orthorhombic ZnCrB$_{4}$ (space group Pbam) by ML-r²SCAN -> volume scaling exponent of the magnetic moment 1.99
C8H12Bi2NiO4Se2 (space group P21) by ML-r²SCAN+rVV10 -> volume scaling exponent of the magnetic moment 0.01
tetragonal MgMn$_{5}$O$_{8}$ (space group I$\bar{4}$m2) by ML-r²SCAN+U -> volume scaling exponent of the magnetic moment 0.21
C8H12Cl2NiO4S2 (space group P21) by ML-r²SCAN+rVV10 -> volume scaling exponent of the magnetic moment -0.01
Zr14CuMo6Os6N3 (space group P2/m) by ML-r²SCAN -> volume scaling exponent of the magnetic moment 5.73
tetragonal In$_{2}$Ga$_{3}$Ni$_{6}$Pt$_{4}$Au$_{5}$ (space group P4/mmm) by ML-r²SCAN -> volume scaling exponent of the magnetic moment 3.94
cubic Bi$_{3}$Cu$_{3}$O$_{11}$ (space group Pn$\bar{3}$) by ML-r²SCAN -> volume scaling exponent of the magnetic moment 0.80
trigonal K$_{2}$Ti$_{4}$NiAg$_{2}$Cl$_{18}$ (space group P3m1) by ML-r²SCAN+U+rVV10 -> volume scaling exponent of the magnetic moment 0.02
MoIn2O6 (space group C2/c) by ML-r²SCAN+U -> volume scaling exponent of the magnetic moment 0.21
Nb2Pt9Cu (space group P4/mmm) by ML-r²SCAN -> volume scaling exponent of the magnetic moment 3.10
orthorhombic YCu$_{2}$Mg$_{10}$ (space group Fmmm) by ML-r²SCAN -> volume scaling exponent of the magnetic moment 0.87
MnNbF6 (space group P-1) by ML-r²SCAN+U -> volume scaling exponent of the magnetic moment 0.02
Sr3Sc2MoO9 (space group P-3m1) by ML-r²SCAN+U -> volume scaling exponent of the magnetic moment 0.28
cubic Sc$_{3}$MgIr$_{4}$ (space group Fm$\bar{3}$m) by ML-r²SCAN -> volume scaling exponent of the magnetic moment 5.57
monoclinic Ru$_{2}$Sb$_{3}$Te (space group Pm) by ML-r²SCAN -> volume scaling exponent of the magnetic moment 2.81
LaMn10Cr3Ge10 (space group Immm) by ML-r²SCAN -> volume scaling exponent of the magnetic moment 1.03